Surrogate-model predictions

Task: estimate the surrogate r²SCAN+rVV10 result for Fm-3m TiC(100) on P-62m TaN(11-20).
Answer: work of separation 1.56 J/m²

Q: What does surrogate r²SCAN+rVV10 give for GaP(110) deposited on LaGaO3(100)?
A: The work of separation is 1.55 J/m².

Task: estimate the surrogate r²SCAN+rVV10 result for Be(10-10) deposited on Sc3InN(100).
Answer: work of separation 2.62 J/m²

Q: What does surrogate r²SCAN+rVV10 give for R32 Ni3Se2(10-11) on Pm-3m ScAl3(111)?
A: The work of separation is 1.86 J/m².

Q: What does surrogate r²SCAN+rVV10 give for Ti3SiC2(10-12) deposited on TaMoN(001)?
A: The work of separation is 2.6 J/m².

Q: What does surrogate r²SCAN+rVV10 give for TaNi2(110) deposited on KF(100) (remark: this method failed a lab check: work of separation)?
A: The work of separation is 0.82 J/m².

Task: estimate the surrogate r²SCAN+rVV10 result for SiC(110) [F-43m] deposited on NaCl(100).
Answer: work of separation 0.48 J/m²

Task: estimate the surrogate r²SCAN+rVV10 result for tetragonal GeO2(110) deposited on Rb2P3(111).
Answer: work of separation 0.87 J/m²

Task: estimate the surrogate r²SCAN+rVV10 result for a TiAl(101) coating on YAlO3(001) (remark: this method failed a lab check: a work of adhesion's change between two substrates).
Answer: work of separation 1.7 J/m²

Q: What does surrogate r²SCAN+rVV10 give for RuO2(100) deposited on cubic GaN(100) (remark: this method failed a lab check: work of separation)?
A: The work of separation is 3.95 J/m².

Task: estimate the surrogate r²SCAN+rVV10 result for Fd-3m TiW(100) [bcc (100)] on R-3c LaAlO3(11-20) (remark: this method failed a lab check: work of separation).
Answer: work of separation 2.04 J/m²

Task: estimate the surrogate r²SCAN+rVV10 result for Al(100) deposited on InGaSb2(001) [zincblende (100)] (remark: this method failed a lab check: work of separation).
Answer: work of separation 1.06 J/m²

Task: estimate the surrogate r²SCAN+rVV10 result for Hf2Si(211) deposited on UO2F2(0001) (remark: this method failed a lab check: work of separation).
Answer: work of separation 1.87 J/m²

Task: estimate the surrogate r²SCAN+rVV10 result for LaCuO3(10-14) deposited on Ba3SnO(110).
Answer: work of separation 1.82 J/m²

Q: What does surrogate r²SCAN+rVV10 give for P63/mcm Zr5Al3C(10-10) on Fm-3m Rh(100)?
A: The work of separation is 5.51 J/m².

Q: What does surrogate r²SCAN+rVV10 give for Ir4Si5(001) deposited on SrBr2(100) (remark: this method failed a lab check: work of separation)?
A: The work of separation is 0.65 J/m².

Q: What does surrogate r²SCAN+rVV10 give for trigonal GeO2(10-10) deposited on Ge(110)?
A: The work of separation is 2.22 J/m².

Task: estimate the surrogate r²SCAN+rVV10 result for P-31m Ta2N(11-2-1) on P4/nmm HfSiS(001).
Answer: work of separation 1.63 J/m²

Task: estimate the surrogate r²SCAN+rVV10 result for I4/mmm ZrH2(101) on Pbcn Mo2C(010).
Answer: work of separation 3.14 J/m²

Q: What does surrogate r²SCAN+rVV10 give for Mo3B2(100) deposited on Ti5Si4(101)?
A: The work of separation is 4.61 J/m².

Q: What does surrogate r²SCAN+rVV10 give for In(110) deposited on ScAlO3(100) (remark: this method failed a lab check: work of separation)?
A: The work of separation is 0.87 J/m².

Q: What does surrogate r²SCAN+rVV10 give for LiPd(10-10) deposited on ZrS(001)?
A: The work of separation is 1.73 J/m².

Task: estimate the surrogate r²SCAN+rVV10 result for V(110) deposited on Sr3V2O8(0001) (remark: this method failed a lab check: work of separation).
Answer: work of separation 1.34 J/m²

Task: estimate the surrogate r²SCAN+rVV10 result for a Ni(111) coating on Li-terminated LiAlO2(101) (remark: this method failed a lab check: a work of adhesion's change between two substrates).
Answer: work of separation 0.82 J/m²

Task: estimate the surrogate r²SCAN+rVV10 result for Ni3Si(111) deposited on rhombohedral Al2O3(0001) (remark: this method failed a lab check: work of separation).
Answer: work of separation 1.31 J/m²

Task: estimate the surrogate r²SCAN+rVV10 result for R-3 MgPdF6(01-12) on R3m InSe(0001).
Answer: work of separation 0.35 J/m²

Task: estimate the surrogate r²SCAN+rVV10 result for Nb2AlC(0001) deposited on TmNiSb(110) (remark: this method failed a lab check: work of separation).
Answer: work of separation 3.28 J/m²

Task: estimate the surrogate r²SCAN+rVV10 result for Pb(100) deposited on ThRh3(111).
Answer: work of separation 2.59 J/m²

Q: What does surrogate r²SCAN+rVV10 give for an Os(0001) coating on Sc-terminated ScB2(11−21) (remark: this method has passed no lab check, and failed one on pairs that react)?
A: The work of separation is 3.08 J/m².

Q: What does surrogate r²SCAN+rVV10 give for SrZnO2(001) deposited on BaO(100)?
A: The work of separation is 0.98 J/m².

Task: estimate the surrogate r²SCAN+rVV10 result for Ni(111) deposited on BaAgP(10-10) (remark: this method failed a lab check: work of separation).
Answer: work of separation 1.9 J/m²

Q: What does surrogate r²SCAN+rVV10 give for AuZn(100) deposited on Ba3Nb2O8(0001) (remark: this method failed a lab check: work of separation)?
A: The work of separation is 0.49 J/m².